Estimated by a model fitted to DFT

Formula  Theory  Remark  Work of separation [J/m²]
orthorhombic Ir$_2$Si(100) on top of tetragonal Pt$_2$Si(100)  ML-r²SCAN+rVV10  -  3.93
Fm-3m Co2MnSi(110) on P4/nmm LaCuOS(102)  ML-r²SCAN+rVV10  this method failed a lab check: work of separation  1.54
L21 Co$_2$FeSi(111) on top of orthorhombic AgCuS(001)  ML-r²SCAN+rVV10  this method failed a lab check: work of separation  2.71
body-centered cubic Nb(110) on top of hexagonal Dy(10$\bar{1}$0)  ML-r²SCAN+rVV10  -  2.83
F-43m BN(100) on R-3c Ga2O3(01-12)  ML-r²SCAN+rVV10  -  4.35
rhombohedral RbErO$_2$(10$\bar{1}$4) on top of orthorhombic La$_3$TaO$_7$(110)  ML-r²SCAN+rVV10  -  1.25
Fm-3m Ag(100) on I4/mmm Sr4As2O(001)  ML-r²SCAN+rVV10  this method failed a lab check: work of separation  0.93
hexagonal WC(10$\bar{1}$1) on top of hexagonal Co(0001)  ML-r²SCAN+rVV10  -  4.61
cubic CsPbF$_3$(110) on top of cubic CaS(100)  ML-r²SCAN+rVV10  -  0.7
body-centered cubic V(110) on top of tetragonal Nb$_5$Te$_4$(100)  ML-r²SCAN+rVV10  -  2.2
I4/mmm In(110) on Cmcm ZrTe5(010)  ML-r²SCAN+rVV10  -  0.45
L12 Ni$_3$Si(110) on top of rhombohedral AgScO$_2$(11$\bar{2}$0)  ML-r²SCAN+rVV10  this method failed a lab check: work of separation  1.91